triclinic KBiCu<sub>2</sub>S<sub>3</sub> [P-1], Bi vacancy defect (VBi), in the growth that favours it most
functional: ML-r2SCAN with HSE06 band edges
remark: further charges may be stable
defect formation energy at mid-gap: 1.09 eV

orthorhombic Ag<sub>5</sub>SbS<sub>4</sub> [Cmc2<sub>1</sub>], Ag vacancy defect (VAg), in the growth that favours it most
functional: ML-r2SCAN with HSE06 band edges
remark: further charges may be stable
defect formation energy at mid-gap: 0.15 eV

orthorhombic BaZn<sub>2</sub>P<sub>2</sub> [Pnma], antisite Ba on the Zn sublattice (BaZn), in the growth that favours it most
functional: ML-r2SCAN with HSE06 band edges
remark: further charges may be stable
defect formation energy at mid-gap: 3.09 eV

monoclinic Cu<sub>2</sub>Ga<sub>2</sub>Te<sub>3</sub>S [C2], Cu-site Co (CoCu)
functional: an ML model of the study of a defect (r2SCAN+rVV10, against HSE06's band edges)
remark: further charges may be stable
defect formation energy at mid-gap under the most favorable growth conditions: 0.61 eV